Surrogate-model predictions

Crystal & Theory & Remark & Result \\
\hline
ZnSe(110) covered by PrCd(110) & ML-estimated r²SCAN+rVV10 & this method failed a lab check: work of separation & work of separation (WoS) 1.7 J/m2 \\
I-42m Cu2CdSiTe4(103) on R-3m NaRhO2(0001) & ML-estimated r²SCAN+rVV10 & - & work of separation (WoS) 0.8 J/m2 \\
BeS(100) covered by NbSi$_{2}$(10$\bar{1}$0) & ML-estimated r²SCAN+rVV10 & this method failed a lab check: work of separation & work of separation (WoS) 1.8 J/m2 \\
P63/mmc Ta2GaC(0001) on P-3m1 TiTe2(0001) & ML-estimated r²SCAN+rVV10 & - & work of separation (WoS) 1.8 J/m2 \\
Ta$_{3}$Al$_{2}$C(110) covered by CoB(110) & ML-estimated r²SCAN+rVV10 & - & work of separation (WoS) 4.9 J/m2 \\
HfSi(111) with a Sb(0001) overlayer & ML-estimated r²SCAN+rVV10 & this method has passed no lab check, and failed one on pairs that react & interfacial cleavage energy 1.1 J/m2 \\
AlPO$_{4}$(10$\bar{1}$0) covered by cubic HfO$_{2}$(110) & ML-estimated r²SCAN+rVV10 & - & work of separation (WoS) 1.7 J/m2 \\
TiAl(110) covered by Co$_{2}$MnGe(100) & ML-estimated r²SCAN+rVV10 & - & work of separation (WoS) 5.3 J/m2 \\